Estimates, from a fitted model

For each compound: ML-estimated room-temperature thermal conductivity [W/mK]; ML-estimated formation enthalpy [eV/at.]; ML-estimated Young's modulus [gigapascals]; ML-estimated atomic volume [Å³]
Ba4ErLu3O10 | 1.3 -3.48 135 17.2
CsHo(WO4)2 | 2.3 -2.71 100 14.2
ClNd5O10P2 | 1.7 -3.42 116 15.3
Bi3Cr4Fe2Sb3Se17 | 0.9 -0.44 51 24
BaSc2Ni2As5 | 9 -0.92 107 19.8
InMg12NbNi3O19 | 4.4 -2.66 230 10.0
CeAlSb2 | 2.6 -0.80 76 28
AgO2Sb | 1.3 -0.99 45.3 16.2
NaTlIBr | 0.38 -1.16 18.9 34